formula & theory & shortest interatomic distance across the interface [Å] \\
\hline
cubic PrH$_2$ (110)/hexagonal BN (0001) interface & ML-r²SCAN+rVV10 & 3.00 \\
hexagonal GdInO$_3$ (10$\bar{1}$0)/tetragonal Ta$_2$Se (001) interface & ML-r²SCAN+rVV10 & 2.71 \\
Pnma InSbS3(001) on I4122 CdAs2(110) & ML-r²SCAN+rVV10 & 2.62 \\
rutile-type RuO$_2$ (110)/orthorhombic ScAlN$_2$ (010) [wurtzite (10-10)] interface & ML-r²SCAN+rVV10 & 1.94 \\
cubic NiAl (110)/hexagonal Nb$_3$Se$_4$ (10$\bar{1}$0) interface & ML-r²SCAN+rVV10 & 2.45 \\
C2/m TaSb2(10-1) on P42/mnm ZnF2(100), fit 2 & ML-r²SCAN+rVV10 & 2.27 \\
cubic ZnS (110)/PbTiN$_2$ (001) (P4/nmm) interface & ML-r²SCAN+rVV10 & 2.28 \\
rhombohedral KHoS$_2$ (10$\bar{1}$1)/anosovite-type Ta$_3$N$_5$ (001) interface & ML-r²SCAN+rVV10 & 2.37 \\